Output of a DFT surrogate for real and hypothetical materials.

crystal, space group, system, theory, formation energy [eV]
Zn9Te5Se6O14, "P-1, triclinic", "neutral vacant O site (VO), O-rich", ML-DFT (r2SCAN), 2.80